# Neural-network predictions for known or invented materials (not calculations)

With ML-HSE06 + SOC, we obtain for the GaAs/Hg0.0625Zn0.9375Se0.875Te0.125 heterojunction (substrate: Si(001)) (remark: this method failed a lab check) an electron barrier from the first layer into the second of -0.1 eV.